Compound & Method & Remark & n-type Schottky barrier [eV] \\
\hline
Ti5Sn3 on Ge(001) & ML-r2SCAN with HSE06 band edges & this method failed a lab check & 0.56 \\
MoIr/InAlAs2(110) contact & ML-r2SCAN with HSE06 band edges & this method failed a lab check & 0.41 \\